Machine-learning estimates, not calculations

| Crystal | Functional | Work of separation [J m-2] |
|---|---|---|
| TaTe2(20-1) [C2/m]/WC(10-11) [P-6m2] interface | estimated r²SCAN+rVV10 | 1.35 |